Estimates, from a fitted model

For each compound: ML-estimated band-gap energy [eV]; ML-estimated formation enthalpy [eV/atom]
Sr2Ni0.15Co0.85S6H6: 2.4 -0.87
Ba2Ca0.8Sr0.2WO6: 3.6 -3.06
NaMgN: 2.2 -0.54
InSb0.13As0.87: 0.27 -0.26
Li2SrGe0.8Sn0.2S4: 3.5 -1.42
MoO(As2O7) (C2/m): 3.0 -1.50
NaSrP3O9: 7.6 -2.73
Rb2Zn(SeO4)2: 4.8 -1.42
Al0.26In0.74As: 1.0 -0.37
Tl5Ag2As3O9: 2.7 -1.02
Zn0.0415Mn0.7885Ge0.93Bi1.99Te5: 0.28 -0.25
Li0.2Na0.8AsS2: 2.2 -0.68
Li2EuGeS3.92Se0.08: 2.5 -1.46
Li1.96Cs0.04SnIBr5: 2.2 -1.17
EuS0.44Se0.56 (Fm-3m): 1.8 -2.37
Rb2Ru3Ag3C3S4O6 (P21/c): 2.0 -0.81
ZnO0.95N0.05: 3.1 -1.72
KCo2B3O7: 3.3 -2.22
Lu(AlSe2)3: 2.6 -1.33
Na2LiScI6: 2.9 -1.43
SrCdSiSe4: 2.9 -1.14
Pb0.35Sr0.65S: 2.2 -1.75
InRuSi4: 0.56 -0.23
NbP0.9I0.1O5: 3.5 -2.61
SrV10In3O30Br: 2.4 -2.32
CdBiBr0.7Cl0.3O2: 2.9 -1.27
Ag2Tl3S8Sn2: 1.7 -0.38
TlNiPSe3: 1.1 -0.31
Sm0.94Gd0.06ClO: 4.8 -3.46
PrHgPdO4: 1.1 -1.74
MgCd3Te10Hg6: 0.55 -0.35
ErBSe9W2: 1.2 -0.57